Estimates for ideal, clean interfaces

compound  functional  remark  ideal work of separation (W_sep) [J m⁻²]
film of hexagonal TaB2(10-12) on rutile-type RuO2(100)  estimated r²SCAN+rVV10  -  3.8
film of cubic LiZn(100) on 3C-Ag(100)  estimated r²SCAN+rVV10  -  1.8
P-3m1 Sb2Te(0001) on P-3m1 SnS2(0001)  estimated r²SCAN+rVV10  this method failed a lab check: work of separation  0.3
P63/mmc C(0001) on P-6m2 ZrTe(10-10)  estimated r²SCAN+rVV10  -  0.3
film of rhombohedral PdCoO2(0001) on hexagonal LaGa2(0001)  estimated r²SCAN+rVV10  -  5.2
film of cubic RuAl(110) on tetragonal Sn(110)  estimated r²SCAN+rVV10  -  2.6
film of hexagonal Cd(0001) on NiAs-type RhTe(10-10)  estimated r²SCAN+rVV10  -  1
Fm-3m NiSi2(110) on Im-3m W(100)  estimated r²SCAN+rVV10  -  4.5
film of cubic ZrC(100) on hexagonal VP(10-10)  estimated r²SCAN+rVV10  -  1.9
film of face-centered cubic Au(111) on cubic PdCu3(111)  estimated r²SCAN+rVV10  -  2.9
film of body-centered cubic Na(110) on FeB-type TiB(001)  estimated r²SCAN+rVV10  -  1.2
film of cubic Ca3SnO(110) on cubic GaP(110)  estimated r²SCAN+rVV10  -  1